Estimates for ideal, clean interfaces

According to ML-r2SCAN+rVV10, a VN(100) [Fm$\bar{3}$m]/MnGa(001) [P4/mmm] stack has an ideal work of separation (W$_{sep}$) of 2.95 J m⁻².
According to ML-r2SCAN+rVV10, a Cs(111) [Im$\bar{3}$m]/NbGe$_{2}$(0001) [P6$_{2}$22] stack has an ideal work of separation (W$_{sep}$) of 0.9 J m⁻².
At the ML-r2SCAN+rVV10 level, a NbRh$_{3}$(111) [Pm$\bar{3}$m]/RbF(100) [Fm$\bar{3}$m] stack (remark: this method failed a lab check: work of separation) shows an ideal work of separation (W$_{sep}$) of 0.56 J m⁻².
At the ML-r2SCAN+rVV10 level, a RbSmS$_{2}$(0001) [R$\bar{3}$m]/InP(110) [F$\bar{4}$3m] stack shows an ideal work of separation (W$_{sep}$) of 0.22 J m⁻².
At the ML-r2SCAN+rVV10 level, a CdZnTe$_{2}$(100) [P$\bar{4}$m2] [zincblende (110)]/BaBiO$_{3}$(111) [C2/m] stack shows an ideal work of separation (W$_{sep}$) of 0.89 J m⁻².
According to ML-r2SCAN+rVV10, a film of Mg(0001) on Ta-ended 211 MAX-type Ta$_{2}$AlC(0001) (remark: this method has passed no lab check, and failed one on pairs that react) has a separation work of 3.15 J m⁻².
At the ML-r2SCAN+rVV10 level, a BiSe$_{2}$(100) [C2/m]/BaSnO$_{3}$(100) [Pm$\bar{3}$m] stack shows an ideal work of separation (W$_{sep}$) of 1.07 J m⁻².
According to ML-r2SCAN+rVV10, a Mg(0001) [P6$_{3}$/mmc]/ThRh$_{3}$(100) [Pm$\bar{3}$m] stack has an ideal work of separation (W$_{sep}$) of 4.05 J m⁻².
According to ML-r2SCAN+rVV10, an Au(110) [Fm$\bar{3}$m]/Ni$_{3}$N(11$\bar{2}$1) [P6$_{3}$22] stack has an ideal work of separation (W$_{sep}$) of 2.76 J m⁻².
According to ML-r2SCAN+rVV10, a LuPd(110) [Pm$\bar{3}$m]/InTe(100) [Fm$\bar{3}$m] stack has an ideal work of separation (W$_{sep}$) of 1.67 J m⁻².
According to ML-r2SCAN+rVV10, a BiTi$_{8}$O$_{7}$(010) [Cmmm]/WB$_{2}$(0001) [P6$_{3}$/mmc] stack has an ideal work of separation (W$_{sep}$) of 3.52 J m⁻².
According to ML-r2SCAN+rVV10, a Cu(100) [Fm$\bar{3}$m]/RbAlF$_{4}$(100) [P4/mbm] stack (remark: this method failed a lab check: work of separation) has an ideal work of separation (W$_{sep}$) of 0.36 J m⁻².
According to ML-r2SCAN+rVV10, a V$_{3}$Sn(100) [Pm$\bar{3}$n]/YSi$_{2}$(001) [I4$_{1}$/amd] stack has an ideal work of separation (W$_{sep}$) of 2.94 J m⁻².
According to ML-r2SCAN+rVV10, Pm-3m CsAu(110) on I41/amd ZrSiO4(100) has an ideal work of separation (W$_{sep}$) of 0.69 J m⁻².
At the ML-r2SCAN+rVV10 level, a Ti$_{5}$Te$_{4}$(110) [I4/m]/Sn(110) [I4$_{1}$/amd] stack shows an ideal work of separation (W$_{sep}$) of 0.8 J m⁻².
At the ML-r2SCAN+rVV10 level, Cmcm NiB(010) on Fm-3m Pt(100) shows an ideal work of separation (W$_{sep}$) of 3.66 J m⁻².
According to ML-r2SCAN+rVV10, a BaS$_{3}$(001) [P$\bar{4}$2$_{1}$m]/CaSe(100) [Fm$\bar{3}$m] stack has an ideal work of separation (W$_{sep}$) of 0.29 J m⁻².
According to ML-r2SCAN+rVV10, Fm-3m Cu(111) on Cmcm DyCl3(010) (remark: this method failed a lab check: work of separation) has an ideal work of separation (W$_{sep}$) of 0.58 J m⁻².
According to ML-r2SCAN+rVV10, a BaSnO$_{3}$(110) [Pm$\bar{3}$m]/GeTe(110) [Fm$\bar{3}$m] stack has an ideal work of separation (W$_{sep}$) of 1.34 J m⁻².
At the ML-r2SCAN+rVV10 level, a W(110) [Im$\bar{3}$m]/MgGeP$_{2}$(101) [I$\bar{4}$2d] stack (remark: this method failed a lab check: work of separation) shows an ideal work of separation (W$_{sep}$) of 2.99 J m⁻².
At the ML-r2SCAN+rVV10 level, a ZnAl$_{2}$O$_{4}$(100) [Fd$\bar{3}$m]/NaCl(100) [Fm$\bar{3}$m] stack shows an ideal work of separation (W$_{sep}$) of 0.81 J m⁻².
According to ML-r2SCAN+rVV10, a RuAl(110) [Pm$\bar{3}$m]/CdSnAs$_{2}$(110) [I$\bar{4}$2d] stack (remark: this method failed a lab check: work of separation) has an ideal work of separation (W$_{sep}$) of 2.47 J m⁻².
According to ML-r2SCAN+rVV10, a LaPb$_{3}$(110) [Pm$\bar{3}$m]/Mo(100) [Im$\bar{3}$m] stack has an ideal work of separation (W$_{sep}$) of 2.84 J m⁻².
According to ML-r2SCAN+rVV10, a film of Ca(111) on fluorite-type PbF$_{2}$(111) (remark: this method failed a lab check: a work of adhesion's change between two substrates) has a separation work of 1.06 J m⁻².
At the ML-r2SCAN+rVV10 level, a Hf$_{2}$S(10$\bar{1}$0) [P6$_{3}$/mmc]/Li$_{2}$S(111) [Fm$\bar{3}$m] stack (remark: this method failed a lab check: work of separation) shows an ideal work of separation (W$_{sep}$) of 0.48 J m⁻².
At the ML-r2SCAN+rVV10 level, a Nb$_{3}$Au(100) [Pm$\bar{3}$n]/Rb$_{2}$CaH$_{4}$(001) [I4/mmm] stack (remark: this method failed a lab check: work of separation) shows an ideal work of separation (W$_{sep}$) of 0.87 J m⁻².
According to ML-r2SCAN+rVV10, an AgGaTe$_{2}$(110) [I$\bar{4}$2d]/Rb$_{2}$PtS$_{2}$(001) [Immm] stack has an ideal work of separation (W$_{sep}$) of 0.32 J m⁻².
At the ML-r2SCAN+rVV10 level, a film of Sr(111) on rock salt-type ZrN(001) (remark: this method has passed no lab check, and failed one on pairs that react) shows a separation work of 1 J m⁻².
According to ML-r2SCAN+rVV10, a Co(0001) [P6$_{3}$/mmc]/Nb$_{4}$O$_{5}$(201) [P4$_{2}$/nmc] stack has an ideal work of separation (W$_{sep}$) of 2.76 J m⁻².
At the ML-r2SCAN+rVV10 level, a HfH$_{2}$(101) [I4/mmm]/ZnGa$_{2}$S$_{4}$(100) [I$\bar{4}$] stack (remark: this method failed a lab check: work of separation) shows an ideal work of separation (W$_{sep}$) of 1.06 J m⁻².
At the ML-r2SCAN+rVV10 level, Cmmm Ta5B6(010) on R-3m AgScO2(01-12) (remark: this method failed a lab check: work of separation) shows an ideal work of separation (W$_{sep}$) of 2.26 J m⁻².
According to ML-r2SCAN+rVV10, a film of Pt(001) on molybdenum disilicide-type MoSi$_{2}$(101) (remark: this method has passed no lab check, and failed one on pairs that react) has a separation work of 4.75 J m⁻².